Estimates, from a fitted model

# ML-estimated elastic constant C12 [GPa]; ML-estimated melting point [K]; ML-estimated linear thermal expansion coefficient [×10⁻⁶ K⁻¹]; ML-estimated compression modulus [GPa]
CeFeNi [Fm-3m], 70 1127 11.9 96
RbCuF3, 32 1055 19.6 48.5
BaYFe0.96As0.04CuO4.95, 120 1757 12.8 110
Hf₃Fe₈V, 110 1876 9.9 180
HgTeAg₁₆Sn₂Se₁₂, 37 988 18.0 45.4
Te₀.₆Ir₀.₉₁Se₁.₄, 70 1444 9.3 106
YMn₂Fe₂C [I4/mmm], 67 1570 12.0 126
NdDySiO₅, 76 2141 7.8 125